Estimates from a network trained on simulations

When CoNbGe metallic glass (atomic ratio Co:Nb:Ge = 85:6:9) is calculated with ML-DFT-r2SCAN (remark: a learned potential made the glass), the energy of formation ΔE_f is 0.07 eV/atom. We ran ML-r2SCAN+rVV10 on the LiTa3O8(010)/NaYS2(10-14) interface (remark: this method failed a lab check) and found that its work of separation is 1.06 J/m^2. We ran ML-DFT-r2SCAN on aluminum containing dissolved hafnium at 850 kelvin and found that its grain boundary segregation free energy is -0.32 eV. When a (331) slab of Au2Ru2O7 (No. 227) is calculated with ML-DFT-r2SCAN, the surface formation energy is 1.16 J/m^2. When Ga3YO6 (R3) (temperature: 300) is calculated with ML-DFT-r2SCAN, the mean κ_lat at room temperature with no phonon–isotope scattering (r2SCAN phonon BTE) is 5.2 W/mK. We ran ML-r2SCAN with hybrid band edges on 1L-MoS2 with a Ga2Zr2O7 overlayer (remark: a learned potential made the glass; this method failed a lab check) and found that its conduction-band offset ΔE_c (insulator relative to the semiconductor) is 1.52 eV. When Ni on In's site in InAs (P63mc) is calculated with ML-r2SCAN+rVV10 with HSE06 band edges (remark: further charges may be stable), the (0/−) defect level above the top of the valence band is 0.25 eV. We ran ML-HSE06 with spin–orbit coupling on Zn0.5Cd0.5S/Al0.625Ga0.375As on GaAs(110) (remark: this method failed a lab check) and found that its valence band offset E_v(first layer) − E_v(second layer) is -1.29 eV. We ran ML-r2SCAN with HSE06 band edges on AlGaN2(000-1) with a LaPt5 overlayer (remark: this method failed a lab check) and found that its Φ_Bn is 3.00 eV. When Pu3Cu2AuS3O3 (No. 24) is calculated with ML-DFT-r2SCAN, the effective hole mass is 6.4 mₑ. We ran ML-r2SCAN+rVV10 on a bilayer of CuS2Br (remark: this method failed a lab check) and found that its work of separation is 0.271 J/m^2. When the palladium–lanthanum anti-site defect pair in La2Pd9Al (No. 65) (charge: 0) is calculated with ML-DFT-r2SCAN, the energy cost of swapping two nearby atoms is 3.02 eV. When the YPtSb(110)/tetragonal ZrO2(001) heterojunction is calculated with ML-r2SCAN+rVV10 with HSE06 band edges, the valence band offset E_v(film) − E_v(substrate) is 4.78 eV. When Si(110) with a RuB2 overlayer, with segregated Al is calculated with ML-DFT-r2SCAN, the γ_int is 0.84 J/m^2. We ran ML-r2SCAN+rVV10 on monolayer phosphorene on Al(100) and found that its unrelaxed work of separation W_sep is 0.70 J/m^2. We ran ML-r2SCAN+rVV10 on a-Si–Al–O–N (26.4 at.% Si, 11.3 at.% Al, 47.3 at.% O and 14.9 at.% N) (remark: a learned potential made the glass) and found that its energy of formation ΔE_f is -2.49 eV/atom.